ML estimates (not calculations)

With ML-r2SCAN+rVV10, we obtain for amorphous Na50Zn37Ga13 oxide (remark: a learned potential made the glass) a mass density of 4.13 g/cm^3.